Calculated results with some random noise added

We ran approximate HSE06 on a Nb–N defect pair (Nb_Hf–N_i) in monoclinic hafnium oxide (remark: Nb_Hf–N_i can rearrange into a lower defect; N_i can rearrange into a lower defect) and found that its complex binding energy (positive means attraction) for E_F = E_v + E_g/2 is 0.81 eV.